1. In0.375Al0.375Ga0.25As/Zn0.125Cd0.875S0.625Se0.375 heterojunction (substrate: CdS0.5625Se0.4375(110)): ML-HSE06 + spin-orbit coupling (remark: this method failed a lab check) CBO (Zn0.125Cd0.875S0.625Se0.375 − In0.375Al0.375Ga0.25As) -0.21 eV